Machine-learning estimates, not calculations

When a film of Rh2S3(100) on SrSe(100) is calculated with estimated r²SCAN+rVV10, the separation work is 1.12 J m-2. When a film of CdP2(110) on MgGeN2(010) is calculated with estimated r²SCAN+rVV10, the separation work is 0.8 J m-2. When K(110) on top of NbN(001) is calculated with estimated r²SCAN+rVV10 (remark: this method has passed no lab check, and failed one on pairs that react), the ideal work of separation (W_sep) is 0.65 J m-2. We ran estimated r²SCAN+rVV10 on a film of KI(110) on Ga7Te10(01-12) and found that its separation work is 0.33 J m-2. We ran estimated r²SCAN+rVV10 on Cmcm ScGe2(010) on Pm-3m HoTl(111) and found that its separation work is 2.25 J m-2. We ran estimated r²SCAN+rVV10 on a film of Lu2Ti2O7(100) on ferroelectric orthorhombic HfO2(100) and found that its separation work is 2.35 J m-2. We ran estimated r²SCAN+rVV10 on a film of Cu(111) on CaTe(100) (remark: this method failed a lab check: work of separation) and found that its separation work is 0.99 J m-2. When Pm-3m Ba3SnO(100) on Fm-3m NiO(100) is calculated with estimated r²SCAN+rVV10 (remark: this method failed a lab check: work of separation), the separation work is 0.83 J m-2. When a film of ScSb(100) on K(110) is calculated with estimated r²SCAN+rVV10, the separation work is 0.71 J m-2. We ran estimated r²SCAN+rVV10 on a film of Pt(100) on LaN(100) (remark: this method failed a lab check: work of separation) and found that its separation work is 2.66 J m-2. We ran estimated r²SCAN+rVV10 on Pm-3m TmAu(110) on Pnnm OsP2(101) (remark: this method failed a lab check: work of separation) and found that its separation work is 3 J m-2. We ran estimated r²SCAN+rVV10 on a film of Hf(0001) on Pt3Si(11-1) and found that its separation work is 5.39 J m-2. We ran estimated r²SCAN+rVV10 on a film of ZrGe(110) on ZrPtGe(100) and found that its separation work is 3.31 J m-2. We ran estimated r²SCAN+rVV10 on F-43m GaP(110) on Cmc21 Si2N2O(110) and found that its separation work is 1 J m-2. When Fm-3m LaH2(111) on Pnma Pt2Ge3(001) is calculated with estimated r²SCAN+rVV10, the separation work is 2 J m-2. When a film of AlTi4N3(0001) on Ag(110) is calculated with estimated r²SCAN+rVV10, the separation work is 3.03 J m-2. When a film of TiRe(110) on Na3As(10-10) is calculated with estimated r²SCAN+rVV10 (remark: this method failed a lab check: work of separation), the separation work is 1.41 J m-2. When R-3m SrCN2(01-12) on Cmc21 ZrGeTe4(010) is calculated with estimated r²SCAN+rVV10, the separation work is 0.28 J m-2. When a film of TiIr3(110) on V2AlC(0001) is calculated with estimated r²SCAN+rVV10, the separation work is 5.8 J m-2. We ran estimated r²SCAN+rVV10 on a film of AuZn(110) on hexagonal Co(10-11) and found that its separation work is 3.27 J m-2. When Fd-3m LuIr2(100) on Fm-3m Au(111) is calculated with estimated r²SCAN+rVV10, the separation work is 2.98 J m-2. We ran estimated r²SCAN+rVV10 on a film of NiSb(10-11) on TiRu(100) and found that its separation work is 4.05 J m-2. When a film of V5Si3(100) on BaS(100) is calculated with estimated r²SCAN+rVV10 (remark: this method failed a lab check: work of separation), the separation work is 1.67 J m-2. We ran estimated r²SCAN+rVV10 on a film of Nb2Se(001) on YbSi2(11-21) and found that its separation work is 1.16 J m-2. When a film of tetragonal YSi2(001) on LaPb3(100) is calculated with estimated r²SCAN+rVV10, the separation work is 1.6 J m-2. We ran estimated r²SCAN+rVV10 on a film of ThSiO4(110) on ZrGeO4(001) and found that its separation work is 1.46 J m-2. We ran estimated r²SCAN+rVV10 on K(110) on top of Sc-terminated ScB2(11−21) (remark: this method has passed no lab check, and failed one on pairs that react) and found that its ideal work of separation (W_sep) is 0.57 J m-2. We ran estimated r²SCAN+rVV10 on C2/m NbAs2(001) on Pm-3m NdCd(111) and found that its separation work is 3.3 J m-2. When Fm-3m VN(100) on I4/mmm CaO2(001) is calculated with estimated r²SCAN+rVV10 (remark: this method failed a lab check: work of separation), the separation work is 0.67 J m-2. When a film of ZrRh3(100) on PdS2(001) is calculated with estimated r²SCAN+rVV10 (remark: this method failed a lab check: work of separation), the separation work is 2.45 J m-2. We ran estimated r²SCAN+rVV10 on a film of Ti5Se4(110) on RuSb2(101) (remark: this method failed a lab check: work of separation) and found that its separation work is 1.42 J m-2. We ran estimated r²SCAN+rVV10 on a film of Po(100) on Cu3Au(110) and found that its separation work is 1.52 J m-2.